Surrogate-model predictions

diamond cubic Si [Fd-3m], vacancy of Si next to interstitial N by ML-predicted HSE (remark: shallow levels aren't counted) → charge-state transition level (−/0) referenced to the VBM 0.78 eV
GaN, pair made of a Ge atom occupying a Ga lattice site and a Ti atom occupying a Ga lattice site by ML-predicted HSE → binding energy for neutral pair from neutral constituents (positive = bound) 0.04 eV
monoclinic ZrO₂, Sb diffusing interstitially, q = +3 by ML-predicted HSE → migration barrier 2.35 eV
alpha-quartz SiO₂ [P3₂21], pair made of a Nb atom occupying a Si lattice site and a Zr atom occupying a Si lattice site by ML-predicted HSE (remark: shallow levels aren't counted) → charge-state transition level (0/+) referenced to the VBM 4.46 eV